Sc2IF5 (space group P4/mbm) by ML-r2SCAN meta-GGA => estimated smallest direct gap 3.23 eV
Co₂MgAlSi₂ (space group Ibam, No. 72) by ML-r2SCAN meta-GGA => product of resistivity and mean free path 16.3 ×10⁻¹⁶ Ω m²
LuGaO₃ (space group C2/c, No. 15) by ML-r2SCAN meta-GGA => ⟨ħω_LO⟩ 62.3 meV
SrRh6C4 (space group P6/mmm) by ML-r2SCAN meta-GGA => elastic constant C12 161 GPa
Sc₃PO₇ (space group Cmc2₁, No. 36), Be incorporated on the Sc sublattice (Be_Sc) by ML-HSE06 hybrid DFT (remark: further charges may be stable) => (0/−1) CTL below the CBM 4.71 eV
C₄H₆Br₂O₆ (space group P1̄, No. 2) by ML-r2SCAN+rVV10 => Debye temperature θ_D 253 K
LaInWO6 (space group P312), (11-22) surface by ML-r2SCAN meta-GGA => energy of occupied surface states above the valence band maximum 0.416 eV
InSnTe2 (space group R-3m) by ML-r2SCAN+rVV10 => elastic constant C11 72 GPa
Ag₅AuF₂ (space group R3, No. 146) by ML-r2SCAN+U => S-wave velocity V_S 1.29 km/s
HgIn2Se2O2 (space group P1), at 300 K by ML-r2SCAN+rVV10 => κ_lat 1.17 W/m·K
MgNdNiNbO₆ (space group P2₁, No. 4) by ML-r2SCAN+U (remark: 4f moments left out) => largest site-resolved magnetic moment 1.68 μB
Fm-3m GeTe(100) on F-43m BeTe(110) by ML-r2SCAN+rVV10 => interface dipole potential step ΔV -0.21 eV